Surrogate-model predictions

With ML-HSE06 hybrid DFT, we obtain for the O-Mg pair (Oᵢ–Mg_C) in 4H-SiC [No. 186] a binding energy (positive if they attract) (between neutral defects) of 2.14 eV.
Calculations on a vacancy of O next to interstitial Cu in monoclinic HfO2 [P21/c] with surrogate HSE06 hybrid DFT (remark: shallow levels aren't counted) yield a transition level above valence band (+3/+1) of 3.16 eV.
With surrogate HSE06 hybrid DFT, we obtain for the Na-In pair (Na_Al–In_Al) in AlN (remark: shallow levels aren't counted) a transition level below conduction band (+1/0) of 5.17 eV.
With ML-predicted HSE06 hybrid DFT, we obtain for the Na-Sb pair (Naᵢ–Sb_C) in diamond (C) (remark: shallow levels aren't counted) a transition level above valence band (+2/0) of 4.32 eV.
With surrogate HSE06 hybrid DFT, we obtain for a vanadium interstitial next to a Li interstitial in Si (remark: shallow levels aren't counted) a transition level above valence band (+1/0) of 0.89 eV.
Calculations on the Cu-Se pair (Cuᵢ–Se_O) in alpha-quartz SiO₂ with estimated HSE06 hybrid DFT (remark: shallow levels aren't counted) yield a transition level above valence band (+2/+1) of 1.22 eV.
Calculations on the Li-Li pair (Liᵢ–Liᵢ) in beta-Ga₂O₃ with ML-estimated HSE06 hybrid DFT yield a binding energy (positive if they attract) (Li_i(+1) + Li_i(+1) → Li_i–Li_i(+2)) of -0.19 eV.
With estimated HSE06 hybrid DFT, we obtain for the Ni-H pair (Niᵢ–Hᵢ) in m-ZrO₂ (remark: shallow levels aren't counted) a transition level above valence band (+3/+2) of 2.08 eV.